Surrogate-model predictions

Crystal & Space group & Case & Functional & Remark & Result \\
\hline
alpha-aluminum(III) oxide & R$\bar{3}$c & K in an interstitial position adjacent to Si at the Al position & ML-HSE06 & shallow levels aren't counted & transition level below conduction band (+2/0) 1.92 eV \\
zirconium(IV) silicate & I4$_1$/amd & La at the Si position adjacent to C at the Si position & ML-HSE06 & shallow levels aren't counted & transition level below conduction band (0/-1) 4.69 eV \\
hafnium zirconate & Pc & Ta at the Zr position adjacent to In at the Hf position, an ordered alloy & estimated HSE06 & shallow levels aren't counted & transition level below conduction band (+1/0) 5.09 eV \\
gallium mononitride & - & Ti at the Ga position adjacent to Ta at the Ga position & ML-estimated HSE06 & shallow levels aren't counted & transition level below conduction band (+2/+1) 0.9 eV \\
monoclinic zirconium(IV) oxide & P2$_1$/c & Se at the O position adjacent to Cl at the O position & ML-estimated HSE06 & shallow levels aren't counted & transition level below conduction band (0/-1) 0.26 eV \\
α-quartz silicon(IV) oxide & - & Si self-interstitial adjacent to Ca at the Si position & surrogate HSE06 & shallow levels aren't counted & transition level below conduction band (+1/0) 4.21 eV \\
gallium monoarsenide & - & As-site vacancy adjacent to As on the Ga site & ML-HSE06 & shallow levels aren't counted & transition level below conduction band (+2/+1) 1.19 eV \\
wurtzite ZnO & P63mc & interstitial Cr next to interstitial Zn & surrogate HSE06 & shallow levels aren't counted & transition level below conduction band (+3/+2) 1.41 eV \\
germanium & - & Ni at a substitutional site adjacent to Bi at a substitutional site & ML-HSE06 & shallow levels aren't counted & transition level below conduction band (+1/-1) 0.65 eV \\
bixbyite diindium trioxide & Ia$\bar{3}$ & Fe in an interstitial position adjacent to an O-site vacancy & ML-predicted HSE06 & shallow levels aren't counted & transition level below conduction band (+3/+2) 1.09 eV \\
ZnTe & F-43m & C on Zn's site next to P on Te's site & ML-estimated HSE06 & shallow levels aren't counted & transition level below conduction band (-1/-3) 0.04 eV \\
monoclinic hafnium(IV) oxide & - & S at the O position adjacent to Cd at the Hf position & ML-predicted HSE06 & shallow levels aren't counted & transition level below conduction band (+6/+4) 5.29 eV \\
3C-SiC & F-43m & B on Si's site next to interstitial Cr & ML-HSE06 & shallow levels aren't counted & transition level below conduction band (+3/+2) 2.23 eV \\
2H-WS2 & P63/mmc & Ca on W's site next to Y on W's site & ML-estimated HSE06 & shallow levels aren't counted & transition level below conduction band (-1/-2) 0.63 eV \\
MgO & Fm-3m & B on Mg's site next to Zr on Mg's site & estimated HSE06 & shallow levels aren't counted & transition level below conduction band (0/-1) 0.61 eV \\
diamond cubic Si & Fd-3m & Zn on Si's site next to Zr on Si's site & ML-HSE06 & shallow levels aren't counted & transition level below conduction band (0/-1) 0.58 eV \\
zinc-blende ZnS & F$\bar{4}$3m & Ni in an interstitial position adjacent to a Zn-site vacancy & estimated HSE06 & shallow levels aren't counted & transition level below conduction band (+2/0) 3.12 eV \\
zinc monoselenide & - & La at the Zn position adjacent to Cl at the Se position & surrogate HSE06 & shallow levels aren't counted & transition level below conduction band (+2/0) 0.21 eV \\
anatase titanium(IV) oxide & I4$_1$/amd & Mn in an interstitial position adjacent to Zn at the Ti position & ML-HSE06 & shallow levels aren't counted & transition level below conduction band (+1/0) 1.39 eV \\
zircon-type hafnium(IV) silicate & - & In at the Si position adjacent to F at the O position & ML-estimated HSE06 & shallow levels aren't counted & transition level below conduction band (0/-2) 1.54 eV \\